Values estimated by a neural network for known or invented materials (not first-principles results):

Compound & Symmetry & Case & Theory & Remark & Result \\
\hline
Bi2Ti2O7 & C2/m & Co on Ti's site, in the growth that favours it most & ML-r2SCAN with HSE06 band edges & further charges may be stable & formation energy with Fermi level in mid gap 0.6 eV \\
PdAuSnSb & P3m1 & (01-12) surface & ML-RPBE & - & adsorption energy of H by RPBE 0.2 eV \\